According to ML-DFT (r2SCAN), Ni8As2IrAu in I4/mmm has a longitudinal wave speed cL of 5.0 km s⁻¹.
According to ML-DFT (r2SCAN), Y2Ni3PtAs4 in P-4m2, no. 115 has a longitudinal wave speed cL of 4.7 km s⁻¹.
At the ML-DFT (r2SCAN) level, Rh2TaGa in Fm-3m, no. 225 shows a longitudinal wave speed cL of 4.5 km s⁻¹.
At the ML-DFT (r2SCAN) level, SrGaIrO6 in P1 shows a longitudinal wave speed cL of 4.8 km s⁻¹.